Surrogate-model predictions (not calculations)

When Ir6PtSi [Pm-3] is calculated with ML-r²SCAN, the interband ε2 (3 eV) is 19.1.
When R-3m Ba3As2O8(0001) on Ia-3 Sc2O3(110) is calculated with ML-r2SCAN+rVV10, the interface dipole is -1.86 eV.
We ran ML-r²SCAN on Lu2O2(TeO4) [P4332] and found that its zero point energy is 67.3 meV/atom.
We ran ML-r²SCAN on SiPt7Rh7 [Pnma] and found that its lowest plasma frequency is 3.36 eV.
When Sr2PdIn2 [C2/m] is calculated with ML-r²SCAN, the Young's modulus is 39.0 GPa.
When Fe4Ir3Ga [P-6m2] is calculated with ML-r²SCAN, the least unscreened plasma energy over polarisations is 3.28 eV.
When K4NaLiPa2O8 [C2] is calculated with ML-r²SCAN, the vibrational free energy (1000 K) is -310 meV/atom.
When MoAg2ScO2Se2 [P4mm] is calculated with ML-r²SCAN, the electronic polarisability is 23.1 Å³ per formula unit.
We ran ML-r2SCAN+rVV10 on Y3ScC2 [C2/m] and found that its colour CIELAB (L*) is 66.2.
We ran ML-r²SCAN on Pt3Y2Ag2 [C2/m] and found that its rms Fermi velocity is 5.75 ×10⁵ m/s.
When a-As18In44Se23Te15 is calculated with ML-r2SCAN+rVV10 (remark: a learned potential made the glass), the mean coordination is 3.7.
When NaTi(BO3)2 [R-3] is calculated with ML-r2SCAN shifted to the HSE06 gap, the onset of direct absorption at 1 per μm is 1.31 eV.